However they are worded, all statements below give machine-learned estimates of the named method's results, not calculations or measurements. Some random noise has been added.

Q: What is the ML-predicted r²SCAN work of separation (relaxed, with the impurity staying on whichever surface gives the lower energy) for an overlayer of nickel monoaluminide (110) on tungsten carbide-type molybdenum monocarbide (10-10) with S at an areal density of 8.2 nm^-2 at the buried interface (remark: not checked against measurements)? A: 0.1 J/m^2.
Based on ML-predicted r²SCAN, the relaxed adhesion energy (work per area to split the interface, minimized over which surface keeps the impurity) for an overlayer of beryllium (0001) on rutile-type magnesium fluoride (101) with 9.8e14 atoms/cm² of B at the buried interface (remark: not checked against measurements) is estimated at about 0.3 J/m^2.
Applied to a Mn–Cr defect pair (Mn_{Ga}–Cr_{i}) in zincblende GaP (F-43m, #216), ML-predicted HSE gives the binding energy (positive = bound) for neutral defects as 1.90 eV.
The ML-predicted HSE data give the binding energy Eb for neutral pair from neutral constituents (energy cost of separating the pair) for the Sc_i–Sb_N complex in zinc-blende BN as about 1.4 eV.
Within the ML-predicted HSE approximation, the binding energy of the complex (positive if bound) for neutral pair from neutral constituents for the Se-Au pair (Se_Si–Au_Si) in Si-I takes the value 2.04 eV.
For C substituting for Si at the junction of Ti3Cu4 and silicon (100) (remark: an idealized interface), we find the ML-predicted r²SCAN segregation energy (energy change on moving the dopant from inside the semiconductor to its most stable interface site) to be about -1.7 eV.
In the case of the B3ZnV cluster in diamond-cubic Ge (Fd-3m), the full dissociation energy (cost of separating the cluster into a vacancy and individual dopants, all neutral) from ML-predicted HSE is 1.2 eV.
For the total neutral-cluster binding energy for a vacancy with one Al and two Mg on neighbouring lattice sites in diamond-cubic Ge (Fd3̄m), the ML-predicted HSE value is about 3.0 eV.
For a system consisting of a single Se atom replacing Si at the ScRh3/silicon (110) interface (remark: an idealized interface), the ML-predicted r²SCAN segregation energy (negative when the best interface site is more stable than a site inside the semiconductor) is -2.77 eV.
The ML-predicted HSE functional places the trapping energy (energy released when the neutral cluster binds one more neutral interstitial) for one Pt atom in an interstitial position trapped by a monovacancy with one As substituted in its first shell in diamond cubic Si at about 4.66 eV.
